# Estimates from a network trained on simulations (not calculations)

Calculations on Ti$_{12}$In$_3$Sb (titanium indium antimonide) (Pmmm) with ML-r2SCAN yield a mean linear CTE at room temperature of 9 ppm/°C.

Calculations on Ca$_3$Al$_2$Si$_4$Ni$_2$Ag$_4$ (I4/mmm) with ML-r2SCAN yield a mean linear CTE at room temperature of 15 ppm/°C.

Calculations on Co5Te8Ir5S8 (P1) with ML-r2SCAN yield a mean linear CTE at room temperature of 8 ppm/°C.

Calculations on K$_4$CdAs$_2$ (potassium cadmium arsenide) (C2/m) with ML-r2SCAN+rVV10, quasi-harmonic to first order yield an average linear CTE at room temperature (r2SCAN) of 27 ppm/°C.

Calculations on YTi$_6$Fe$_5$Si$_8$ (yttrium titanium iron silicide) (P$\bar{6}$2m) with ML-r2SCAN yield a mean linear CTE at room temperature of 9 ppm/°C.

Calculations on Ta$_6$Pt$_8$Be$_{15}$ intermetallic (Fm$\bar{3}$m) with ML-r2SCAN, quasi-harmonic to first order yield an average linear CTE at room temperature (r2SCAN) of 7 ppm/°C.

Calculations on Bi2Sn2O7 (Fd-3m) with ML-r2SCAN yield a mean linear CTE at room temperature of 10 ppm/°C.

With ML-r2SCAN, we obtain for NiZn$_7$O$_8$ (nickel zinc oxide) (Cm) a mean linear CTE at room temperature of 4 ppm/°C.

Calculations on La$_2$In$_2$P$_2$Se$_5$ (P2/c) with ML-r2SCAN+rVV10 yield a mean linear CTE at room temperature of 13 ppm/°C.

With ML-r2SCAN, quasi-harmonic to first order, we obtain for double perovskite Ca$_2$ScSbO$_6$ an average linear CTE at room temperature (r2SCAN) of 8 ppm/°C.

With ML-r2SCAN, quasi-harmonic to first order, we obtain for Ra$_3$Sb$_2$O$_8$ (R$\bar{3}$m) an average linear CTE at room temperature (r2SCAN) of 15 ppm/°C.

Calculations on HgSiN$_2$ (Pna2$_1$) with ML-r2SCAN yield a mean linear CTE at room temperature of 5 ppm/°C.

With ML-r2SCAN, quasi-harmonic to first order, we obtain for Ba$_4$Zr$_6$O$_{19}$ (barium zirconium oxide) (I23) an average linear CTE at room temperature (r2SCAN) of 8 ppm/°C.

With ML-r2SCAN, we obtain for ScTiV2B8 (Pm) a mean linear CTE at room temperature of 6 ppm/°C.

With ML-r2SCAN, we obtain for TiTa$_2$N$_3$ (titanium tantalum nitride) (Immm) a mean linear CTE at room temperature of 7 ppm/°C.

Calculations on Mg$_3$WN$_4$ (magnesium tungsten nitride) (I$\bar{4}$3m) with ML-r2SCAN yield a mean linear CTE at room temperature of 9 ppm/°C.